zinc manganese tin oxide (ZnMnSnO4) (space group #91), (100) surface by ML-DFT-r2SCAN -> E_vac − E_VBM 4.45 eV
Li3MgZrNb3W4O24 (space group P2), (111) surface by ML-DFT-r2SCAN -> E_vac − E_VBM 7.56 eV
Br2CsF7 (space group #14), (110) surface by ML-DFT-r2SCAN -> E_vac − E_VBM 7.65 eV
C24H22Mn3N28 (space group C2), (100) surface by ML-r2SCAN+rVV10 -> E_vac − E_VBM 4.48 eV